Estimates, from a fitted model

# ML-estimated thermionic work function [eV]; ML-estimated room-temperature thermal conductivity [W/(m K)]
Ga₄Se₃: 4.58 1.58
Ga₀.₇In₀.₃Se: 4.97 3.32
La0.12Sr0.88B6: 2.90 18.5
Ni₆PbW₂: 4.65 11.8
As2RhAu: 5.06 9.1
Ce₀.₇Sm₀.₃B₆.₂: 2.63 38.4
MnSn₂Te₄: 4.57 0.85
O2PbZn: 4.80 2.01
Ti₀.₃₈Hf₀.₆₂B₂: 4.37 96
Se₂AsN₃: 5.35 7.1
Gd₀.₂Er₀.₈Si₁.₆₇: 4.01 11.9
Si0.8Ga0.2: 4.75 17.9
Gd₃BeO₅ (P2₁/c, monoclinic): 3.94 2.68
CaAl₆: 3.85 47.3
MnN₂: 4.14 15.5
Pr₀.₂Ce₀.₈B₆.₂: 2.52 43.1